Estimated by a model fitted to DFT

* Pm-3n Nb3Te(110) on F-43m InSb(110): ML-estimated r2SCAN+rVV10 (remark: this method failed a lab check: work of separation) work of separation 2.87 J/m²